Surrogate-model predictions

{"formula": "PaN(111) on top of Pd₁₆S₇(110)", "xc": "surrogate r2SCAN+rVV10", "ideal work of separation [J/m^2]": 4.31}
{"formula": "NiAs(101̄1) on top of CaSO₄(001)", "xc": "surrogate r2SCAN+rVV10", "remark": "this method failed a lab check: work of separation", "ideal work of separation [J/m^2]": 0.45}